Estimated by a model fitted to DFT

At the ML-DFT (r2SCAN) level, the Bi–vacancy pair moving on the Si sublattice in 3C-SiC (2+ charge state) shows a migration barrier of 6.97 eV.